In place of calculations or measurements, all entries below give a machine-learned model's estimate of what the named method would yield. Some random noise has been added.

Going by ML-estimated HSE06, the interstitial detachment energy (cost of moving the added interstitial far from the cluster, all species neutral) for an extra Ru atom between lattice sites attached to a monovacancy with one Ga substituted in its first shell in germanium should be 3.78 eV.
For the Pt_Si substitutional defect as a nearest neighbour of a single Ta interstitial in Si, the pair binding energy (energy of the isolated neutral defects minus that of the neutral pair) at the ML-estimated HSE06 level of theory is 2.1 eV.
The ML-estimated HSE06 data give the defect-defect binding energy for one W atom in an interstitial position and F at a site normally held by Si in adjacent positions in the SiGe (F-43m) lattice (remark: all defects neutral) as 2.36 eV.
The ML-estimated HSE06 functional places the pair binding energy (energy of the isolated neutral defects minus that of the neutral pair) for SiGe containing the B_i defect and Ag occupying one Si site as nearest neighbours at 2.60 eV.
The ML-estimated HSE06 value of the binding energy (neutral pair relative to its separate neutral parts, positive if bound) for the nearest-neighbour configuration of the Ti_i defect and the Co_i defect in Si (Fd-3m) is about 1.6 eV.
With ML-estimated HSE06, the association energy (energy released on pairing, with all species neutral) for the H_i defect as a nearest neighbour of the Nb_Ge substitutional defect in SiGe, ordered as zinc blende (the real alloy is random) is about 1.7 eV.
For the pair dissociation energy (energy needed to split the neutral pair into isolated neutral defects) of a defect pair in SiGe, ordered as zinc blende (the real alloy is random) with a single Na interstitial next to Ba substituting for Ge, ML-estimated HSE06 yields 2.1 eV.
Applied to the Zr_i defect bound to a vacancy decorated with one S on adjacent substitutional sites in silicon, ML-estimated HSE06 gives the capture energy (drop in energy on adding one neutral interstitial to the neutral cluster) as 2.9 eV.
